| crystal | symmetry | functional | transverse sound velocity [km/s] |
|---|---|---|---|
| ZnCoAlS4 (zinc cobalt aluminum sulfide) | I-4, tetragonal | ML-DFT (r2SCAN) | 3.0 |
| Ni6SbSi | P4/mmm, tetragonal | ML-DFT (r2SCAN) | 3.2 |
| ZrTe (zirconium telluride) | P-6m2, hexagonal | ML-DFT (r2SCAN) | 2.8 |
| BaRh2Pm intermetallic | R-3m, rhombohedral | ML-DFT (r2SCAN) | 1.5 |
| BaLaCr2S5 (barium lanthanum chromium sulfide) | P4/mmm, tetragonal | ML-r²SCAN+rVV10 | 2.7 |
| Sr2Pd6AuP (strontium palladium gold phosphide) | R-3m, rhombohedral | ML-DFT (r2SCAN) | 1.8 |
| Ru2ZrIn intermetallic | Fm-3m, cubic | ML-DFT (r2SCAN) | 2.8 |
| Zr4NiSi (zirconium nickel silicide) | P4/mcc, tetragonal | ML-DFT (r2SCAN) | 2.6 |
| La2Ir4PdGa3 intermetallic | P-4m2, tetragonal | ML-DFT (r2SCAN) | 1.8 |
| GeO4Pb2 | Imma, orthorhombic | ML-r²SCAN+U | 1.7 |
| Cs2HgSn | Cmcm | ML-DFT (r2SCAN) | 1.11 |
| MgMn6AlNi2 | Pmn21 | ML-DFT (r2SCAN) | 3.1 |
| Nd3Fe6Rh2 intermetallic | Im-3m, cubic | ML-DFT (r2SCAN) | 2.1 |
| F6Ge2Mg | C2/c, monoclinic | ML-DFT (r2SCAN) | 2.0 |
| MgWCo6 intermetallic | Pmn2_1, orthorhombic | ML-DFT (r2SCAN) | 2.8 |
| La2PdMn2 | Amm2 | ML-DFT (r2SCAN) | 1.7 |